Estimated by a model fitted to DFT

surrogate HSE gives migration of the Na_In–V_In pair in bixbyite indium oxide (Ia-3) (q = -5) a migration barrier of 1.91 eV.

ML-predicted r²SCAN gives H migration by the vacancy mechanism in TaN (P-6m2) (WC-type, on N's site, paired with a vacancy of N) a migration barrier of 2.95 eV.

ML-predicted r²SCAN gives migration of the S_O–V_O pair in garnet YAG (Ia-3d) (q = 0) a migration barrier of 3.65 eV.

ML-predicted HSE gives vacancy-mediated vanadium diffusion on the C sublattice in 4H-silicon carbide (P6_3mc) (q = -2) a migration barrier of 3.88 eV.

ML-r²SCAN gives W hopping between interstitial positions in monoclinic hafnium oxide (P2_1/c) (q = +3) a migration barrier of 2.8 eV.

ML-predicted HSE gives Br migration by the interstitial mechanism in ZnS (F-43m) (zinc-blende, charge -1) a migration barrier of 0.71 eV.

surrogate r²SCAN gives migration of the Mo_Si–V_Si pair in fluorite-type cobalt disilicide (Fm-3m) a migration barrier of 2.07 eV.

surrogate r²SCAN gives I hopping between interstitial positions in rock-salt magnesium oxide (Fm-3m) (q = +3) a migration barrier of 2.21 eV.

ML-r²SCAN gives Mn hopping between interstitial positions in anatase titanium dioxide (I4_1/amd) (q = +4) a migration barrier of 1.16 eV.

ML-estimated HSE predicts that Zr hopping between interstitial positions in wurtzite beryllium oxide (P6_3mc) (q = +2) has a migration barrier of 2.1 eV.

ML-predicted r²SCAN gives migration of the Sb_Ga–V_Ga pair in β-gallium oxide (C2/m) (q = -1) a migration barrier of 2.94 eV.

estimated r²SCAN predicts that migration of the Ti_Zn–V_Zn pair in zinc-blende ZnSe (F-43m) (q = -1) has a migration barrier of 1.58 eV.

ML-predicted HSE gives Pd hopping between interstitial positions in zinc-blende aluminum arsenide (F-43m) (q = 0) a migration barrier of 0.47 eV.

surrogate HSE predicts that vanadium hopping between interstitial positions in bulk 2H-tungsten diselenide (P6_3/mmc) (q = +2) has a migration barrier of 1.48 eV.

ML-predicted r²SCAN gives Be migration by the vacancy mechanism in Ru (P63/mmc) (hcp, on Ru's site, paired with a vacancy of Ru) a migration barrier of 1.64 eV.

ML-predicted r²SCAN gives migration of the As_O–V_O pair in θ-alumina (C2/m) (q = -1) a migration barrier of 4.2 eV.